Machine-learning estimates, not calculations

At the surrogate HSE06 level, a substitutional Al impurity at the Ge site neighboring a substitutional Bi impurity at the Si site in zinc-blende Si0.5Ge0.5 (F-43m, #216) (ordered alloy structure) shows a binding energy (positive if they attract) (between neutral defects) of 1.72 eV.
At the ML-HSE06 level, In on a lattice site neighboring interstitial Na in diamond-cubic germanium (Fd-3m, #227) shows a binding energy (positive if they attract) (between neutral defects) of 1.17 eV.
According to ML-estimated HSE06, N on O's site next to Se on O's site in wurtzite BeO (P63mc) has a binding energy (positive if they attract) (Fermi level at the valence band's top) of -0.2 eV.
According to ML-predicted HSE06, Mo on In's site next to interstitial H in bixbyite In2O3 (Ia-3) has a binding energy (positive if they attract) (Fermi level at the host's own trapped hole's level) of -0.93 eV.
At the ML-HSE06 level, As on Zr's site next to P on Zr's site in HfZrO4 (Pc) (an ordered alloy) shows a binding energy (positive if they attract) (As_Zr(+1) + P_Zr(+1) → As_Zr–P_Zr(+2)) of 0.63 eV.
According to ML-r2SCAN, interstitial Mo (Mo_i) diffusion in 4H-silicon carbide (P6_3mc, #186) (charge state +3) has a migration barrier of 2.93 eV.
At the ML-predicted HSE06 level, a substitutional Hf impurity at the Y site neighboring interstitial Cl in cubic yttrium oxide (remark: shallow levels aren't counted) shows a transition level above valence band (+2/+1) of 1.79 eV.
At the ML-predicted HSE06 level, Mn on Al's site next to S on O's site in alpha-Al2O3 (R-3c) (remark: shallow levels aren't counted) shows a transition level below conduction band (+2/+1) of 6.63 eV.
At the ML-estimated HSE06 level, a substitutional La impurity at the Ga site neighboring interstitial Li in wurtzite gallium nitride shows a binding energy (positive if they attract) (La_Ga(0) + Li_i(+1) → La_Ga–Li_i(+1)) of 0.19 eV.
According to surrogate HSE06, F on O's site next to Te on O's site in monoclinic ZrO2 (P21/c) has a binding energy (positive if they attract) (between neutral defects) of 0.58 eV.
According to ML-HSE06, a substitutional Li impurity at the Si site neighboring a substitutional Zn impurity at the Si site in low quartz (silica) (remark: shallow levels aren't counted) has a transition level above valence band (0/-1) of 2.51 eV.
At the ML-estimated HSE06 level, a substitutional C impurity at the Cd site neighboring a substitutional Ga impurity at the Cd site in zinc-blende cadmium telluride shows a binding energy (positive if they attract) (C_Cd(+2) + Ga_Cd(+1) → C_Cd–Ga_Cd(+3)) of -0.3 eV.
At the surrogate HSE06 level, a substitutional C impurity at the As site neighboring a substitutional Mg impurity at the Al site in zinc-blende aluminum arsenide (F-43m, #216) shows a binding energy (positive if they attract) (C_As(-1) + Mg_Al(-1) → C_As–Mg_Al(-2)) of -0.25 eV.
According to ML-HSE06, interstitial Cr next to interstitial Li in C (Fd-3m) (remark: shallow levels aren't counted) has a transition level above valence band (0/-1) of 4.89 eV.
At the estimated HSE06 level, B on Si's site next to Re on Si's site in ZrSiO4 (I41/amd) shows a binding energy (positive if they attract) (B_Si(0) + Re_Si(+3) → B_Si–Re_Si(+3)) of 0.08 eV.
According to estimated HSE06, interstitial H neighboring interstitial Li in hexagonal boron nitride has a binding energy (positive if they attract) (Fermi level at the conduction band's bottom) of 1.02 eV.
At the ML-predicted HSE06 level, a substitutional Lu impurity at the Hf site neighboring a substitutional Ta impurity at the Hf site in polar orthorhombic hafnium oxide (Pca2_1, #29) shows a binding energy (positive if they attract) (Lu_Hf(-1) + Ta_Hf(-4) → Lu_Hf–Ta_Hf(-5)) of -0.39 eV.
According to ML-estimated HSE06, Al on Si's site next to S on N's site in β-Si3N4 (P63/m) has a binding energy (positive if they attract) (Fermi level at mid-gap) of 0.86 eV.
According to ML-estimated HSE06, Cu on a lattice site neighboring N on a lattice site in c-silicon has a binding energy (positive if they attract) (Cu_Si(-1) + N_Si(0) → Cu_Si–N_Si(-1)) of 1.78 eV.
According to ML-predicted HSE06, P on O's site next to interstitial vanadium (V, which isn't a vacancy) in anatase TiO2 (I41/amd) has a binding energy (positive if they attract) (P_O(-1) + vanadium_i(+1) → P_O–vanadium_i(0)) of 0.61 eV.
At the ML-r2SCAN level, Mo migration by the interstitial mechanism in ZnS (F-43m) (zinc-blende, charge +1) shows a migration barrier of 1.01 eV.
At the surrogate HSE06 level, a substitutional F impurity at the O site neighboring a substitutional Nb impurity at the Mg site in periclase (magnesium oxide) (remark: shallow levels aren't counted) shows a transition level above valence band (0/-1) of 6.52 eV.
At the surrogate HSE06 level, interstitial Be (Be_i) diffusion in bixbyite scandium oxide (Ia-3, #206) (charge state +2) shows a migration barrier of 1.85 eV.
According to ML-estimated HSE06, a substitutional P impurity at the Ga site neighboring an O interstitial in β-gallium oxide (remark: shallow levels aren't counted) has a transition level below conduction band (+2/0) of 1.94 eV.